Estimates, from a fitted model

For each compound: ML-estimated band gap [eV]; ML-estimated melting point [kelvin]; ML-estimated thermal conductivity [W/(m K)]; ML-estimated high-frequency dielectric constant
Cu1.9Ni0.1O is 2.39, 1471, 3.9, 6.8
Ti2Ga2Cu2Mo2O15 is 2.36, 1479, 2.2, 4.13
Mg0.5Mn0.5GeO2 is 2.49, 1254, 2.8, 4.47
AlHCl2 [C2/c] is 6.44, 427, 4.6, 2.99
Pr0.02Ca0.98MnO3 is 1.48, 1977, 3.2, 7.3
Na0.3K0.7AsSe2 is 1.92, 689, 0.8, 5.9
orthorhombic PtSeS [Pbca] is 0.79, 1197, 21, 15.7
Ag2Ba3S4 is 2.62, 1518, 0.9, 5.6